Machine-learning estimates, not calculations

4H-SiC, tin–chlorine defect pair (Sn_Si–Cl_i) by ML-estimated HSE06 => E_bind (neutral pair from neutral constituents, positive = bound) 0.03 eV
beta-Si3N4, niobium–titanium defect pair (Nb_Si–Ti_Si) by ML-predicted HSE06 => E_bind (Fermi level at the conduction band minimum, positive = bound) -0.36 eV
wurtzite GaN [P63mc], Ba on Ga's site next to interstitial C by estimated HSE06 => E_bind ((Ba_Ga-C_i)^2+ formed from Ba_Ga^0 + C_i^2+, positive = bound) 1.04 eV
baddeleyite (ZrO2), yttrium–oxygen defect pair (Y_Zr–O_i) by surrogate HSE06 => E_bind ((Y_Zr-O_i)^- formed from Y_Zr^- + O_i^0, positive = bound) 0.28 eV
m-HfO2, arsenic–vacancy defect pair (As_O–v_Hf) by estimated HSE06 => E_bind (Fermi level at the host's own trapped hole's level, positive = bound) 4.65 eV
rutile SnO2 [#136], carbon–sulfur defect pair (C_Sn–S_O) by estimated HSE06 => E_bind ((C_Sn-S_O)^4+ formed from C_Sn^0 + S_O^4+, positive = bound) 3.34 eV
Si2N2O [#36], germanium–vacancy defect pair (Ge_Si–v_Si) by ML-estimated HSE06 => E_bind ((Ge_Si-v_Si)^0 formed from Ge_Si^0 + v_Si^0, positive = bound) 0.42 eV
cubic diamond (C), aluminum–zinc defect pair (Al_C–Zn_C) by surrogate HSE06 => E_bind ((Al_C-Zn_C)^2- formed from Al_C^- + Zn_C^-, positive = bound) -0.24 eV
α-BeO, sulfur–selenium defect pair (S_O–Se_O) by ML-estimated HSE06 => E_bind (neutral pair from neutral constituents, positive = bound) 0.22 eV
wurtzite AlN [#186], iron–tin defect pair (Fe_Al–Sn_Al) by ML-estimated HSE06 => E_bind (neutral pair from neutral constituents, positive = bound) 1.95 eV
2H-WS2, gallium–silicon defect pair (Ga_W–Si_W) by surrogate HSE06 => E_bind ((Ga_W-Si_W)^- formed from Ga_W^- + Si_W^0, positive = bound) 0.25 eV
beta-Ga2O3 [#12], scandium–vacancy defect pair (Sc_Ga–v_O) by surrogate HSE06 => E_bind ((Sc_Ga-v_O)^2+ formed from Sc_Ga^0 + v_O^2+, positive = bound) -0.09 eV